Surrogate-model predictions

{"compound": "monoclinic ZrO2", "space_group": "P21/c", "system": "interstitial F next to interstitial Zr", "method": "surrogate HSE06", "remark": "shallow levels aren't counted", "transition level above valence band (+1/0) [eV]": 4.45}
{"compound": "La2O3", "space_group": "P-3m1", "system": "Nb migration by the interstitial mechanism, hexagonal, charge +5", "method": "surrogate HSE06", "migration barrier [eV]": 1.75}
{"compound": "wurtzite GaN", "space_group": "P63mc", "system": "Nb on Ga's site next to P on N's site", "method": "estimated HSE06", "binding energy (positive if they attract) (Nb_Ga(0) + P_N(0) → Nb_Ga–P_N(0)) [eV]": 0.34}
{"compound": "GeO2", "space_group": "P42/mnm", "system": "As migration by the interstitial mechanism, rutile, charge +1", "method": "ML-r²SCAN", "migration barrier [eV]": 0.91}
{"compound": "rutile stannic oxide", "space_group": "P42/mnm", "system": "carbon dopant on an oxygen site adjacent to a sulfur dopant on an oxygen site", "method": "estimated HSE06", "binding energy (positive if they attract) (between neutral defects) [eV]": 1.26}
{"compound": "SiC", "space_group": "F-43m", "system": "Ta migration by the vacancy mechanism, 3C, on Si's site, paired with a vacancy of Si, charge +4", "method": "ML-predicted HSE06", "migration barrier [eV]": 5.37}
{"compound": "zinc-blende SiGe", "space_group": "F-43m", "system": "interstitial lithium adjacent to interstitial nitrogen, alloy in an ordered configuration", "method": "surrogate HSE06", "remark": "shallow levels aren't counted", "transition level above valence band (+1/0) [eV]": 0.05}
{"compound": "monoclinic HfO2", "space_group": "P21/c", "system": "La on Hf's site next to a vacancy of Hf", "method": "estimated HSE06", "binding energy (positive if they attract) (La_Hf(-1) + v_Hf(-4) → La_Hf–v_Hf(-5)) [eV]": -0.21}
{"compound": "monoclinic gallia", "system": "carbon dopant on an oxygen site adjacent to interstitial chlorine", "method": "ML-estimated HSE06", "remark": "shallow levels aren't counted", "transition level below conduction band (+3/+1) [eV]": 1.97}
{"compound": "2H-molybdenum(IV) sulfide", "space_group": "P63/mmc", "system": "fluorine dopant on a sulfur site adjacent to a rhenium dopant on a molybdenum site", "method": "ML-estimated HSE06", "binding energy (positive if they attract) (F_S(0) + Re_Mo(0) → F_S–Re_Mo(0)) [eV]": 0.39}
{"compound": "low quartz (silicon dioxide)", "system": "vacant oxygen site adjacent to interstitial sodium", "method": "ML-HSE06", "binding energy (positive if they attract) (v_O(+2) + Na_i(+1) → v_O–Na_i(+3)) [eV]": -1.63}
{"compound": "alpha-Al2O3", "space_group": "R-3c", "system": "Ta on Al's site next to Ta on Al's site", "method": "estimated HSE06", "binding energy (positive if they attract) (between neutral defects) [eV]": 1.68}
{"compound": "cubic scandium(III) oxide", "system": "manganese dopant on a scandium site adjacent to a tantalum dopant on a scandium site", "method": "ML-HSE06", "binding energy (positive if they attract) (Mn_Sc(+1) + Ta_Sc(+2) → Mn_Sc–Ta_Sc(+3)) [eV]": -0.31}
{"compound": "elemental silicon-I", "system": "interstitial cobalt adjacent to interstitial cobalt", "method": "ML-predicted HSE06", "binding energy (positive if they attract) (between neutral defects) [eV]": 0.52}
{"compound": "HfSiO4 (hafnium orthosilicate)", "space_group": "I41/amd", "system": "magnesium dopant on a silicon site adjacent to an antimony dopant on a hafnium site", "method": "ML-HSE06", "remark": "shallow levels aren't counted", "transition level below conduction band (+1/0) [eV]": 6.14}
{"compound": "sinoite (disilicon dinitride oxide)", "system": "fluorine dopant on an oxygen site adjacent to interstitial chromium", "method": "estimated HSE06", "binding energy (positive if they attract) (F_O(+1) + Cr_i(0) → F_O–Cr_i(+1)) [eV]": 0.9}
{"compound": "zinc-blende ZnSe", "system": "germanium interstitial migration, q=0", "method": "ML-predicted r²SCAN", "migration barrier [eV]": 0.59}
{"compound": "anatase TiO2", "space_group": "I41/amd", "system": "Al on Ti's site next to B on Ti's site", "method": "surrogate HSE06", "binding energy (positive if they attract) (Al_Ti(-1) + B_Ti(-1) → Al_Ti–B_Ti(-2)) [eV]": 0.14}
{"compound": "wurtzite AlN", "space_group": "P63mc", "system": "Ca on Al's site next to interstitial Ni", "method": "ML-predicted HSE06", "binding energy (positive if they attract) (Ca_Al(-1) + Ni_i(+2) → Ca_Al–Ni_i(+1)) [eV]": 1.65}
{"compound": "diamond (carbon)", "system": "substitutional phosphorus impurity adjacent to interstitial nickel", "method": "ML-predicted HSE06", "remark": "shallow levels aren't counted", "transition level above valence band (+1/0) [eV]": 2.86}
{"compound": "ZrSiO4", "space_group": "I41/amd", "system": "Lu on Si's site next to N on O's site", "method": "ML-estimated HSE06", "remark": "shallow levels aren't counted", "transition level above valence band (-1/-2) [eV]": 3.49}
{"compound": "cuprite dicopper oxide", "system": "strontium dopant on a copper site adjacent to a tellurium dopant on an oxygen site", "method": "ML-estimated HSE06", "binding energy (positive if they attract) (Sr_Cu(+1) + Te_O(0) → Sr_Cu–Te_O(+1)) [eV]": 0.31}
{"compound": "bixbyite indium sesquioxide", "system": "carbon dopant on an oxygen site adjacent to a tantalum dopant on an indium site", "method": "estimated HSE06", "binding energy (positive if they attract) (C_O(+2) + Ta_In(+2) → C_O–Ta_In(+4)) [eV]": -1.26}
{"compound": "2H-tungsten disulphide", "system": "vacant tungsten site adjacent to interstitial fluorine", "method": "estimated HSE06", "binding energy (positive if they attract) (Fermi level at mid-gap) [eV]": 0.39}